Read every value below as a machine-learned estimate of what the stated method would give, not as a calculation or measurement. Some random noise has been added.

For reference, the ML-estimated HSE06 Eb for neutral pair from neutral constituents (positive means attraction) for Re_Ge-Ca_Ge in germanium is 1.7 eV.
We report the ML-estimated HSE06 binding energy (positive if they attract) (between neutral defects) for a complex of Si-site Nb and Ge-site H (Nb_Si–H_Ge) in zinc blende SiGe (alloy with ordered site occupancy) as 2.85 eV.
Estimated E_bind (energy cost of separating the pair) for neutral pair from neutral constituents for Li on Si's site next to interstitial H in zinc-blende SiGe (F-43m, an ordered alloy) (ML-estimated HSE06): 2.2 eV.
If you need the binding energy (positive if they attract) (between neutral defects) for the Ta_Ge–Ti_i center in α-germanium, ML-estimated HSE06 gives 1.76 eV.
We consider Ba on Si's site next to interstitial Ag in diamond cubic Si (Fd-3m), for which the ML-estimated HSE06 pairing energy (neutral pair from neutral constituents, isolated defects minus complex) is 2.5 eV.
Modelling an Al–Na defect pair (Al_i–Na_i) in germanium (Ge) with ML-estimated HSE06, one finds that the binding energy (positive if they attract) (between neutral defects) is 1.0 eV.
Property: pairing energy for neutral defects (positive if bound); system: a Ge vacancy adjacent to substitutional Pd on the Ge site (VGe–PdGe) in zinc-blende SiGe (alloy in an ordered configuration); ML-estimated HSE06 value: 2.2 eV.
Checked the ML-estimated HSE06 Eb (isolated defects minus complex) for neutral defects for the Cr_Ge–Al_Ge center in zinc-blende Si₀.₅Ge₀.₅ (ordered alloy structure) and got about 0.16 eV.
In this work, the sequential binding energy (energy with which the preformed neutral cluster holds one further neutral interstitial) for the complex formed when an extra chromium atom between lattice sites joins the dopant-decorated vacancy P4V in diamond cubic silicon at the ML-estimated HSE06 level is about 2.1 eV.
Within ML-estimated HSE06, the pair binding energy (positive if bound) for neutral pair from neutral constituents for interstitial Ag next to interstitial Au in zinc-blende SiGe (F-43m, an ordered alloy) comes to 1.6 eV.
Using ML-estimated HSE06, we find that the association energy (neutral pair from neutral constituents, positive = bound) for a Zr–Y defect pair (ZrGe–YGe) in zinc-blende SiGe (chemically ordered alloy) is 0.9 eV.
Using ML-estimated HSE06, we find that the sequential binding energy (energy with which the preformed neutral cluster holds one further neutral interstitial) for the hydrogen interstitial attached to a single N3V defect in Si is about 3.0 eV.
Entry for the complex formed when one nickel atom in an interstitial position joins a monovacancy with four Ge substituted in its first shell in Si: ML-estimated HSE06 incremental binding energy (separate cluster and interstitial minus the combined complex, all neutral) = about 3.20 eV.
In this work, the complex binding energy (neutral pair from neutral constituents, isolated defects minus complex) for the boron-strontium pair ($\mathrm{B_{i}}$–$\mathrm{Sr_{Si}}$) in Si at the ML-estimated HSE06 level is 3.41 eV.
At the ML-estimated HSE06 level, the pair binding energy (energy released on pairing) for neutral pair from neutral constituents for a pair made of Mn at an interstitial site and Zn substituting for Si in zincblende Si0.5Ge0.5 (No. 216, ordered alloy structure) is 2.1 eV.
We consider a defect pair of Ge-site Au and Ge-site Pd in zinc-blende SiGe (modeled as an ordered alloy), for which the ML-estimated HSE06 binding energy (positive if they attract) (between neutral defects) is about 0.4 eV.
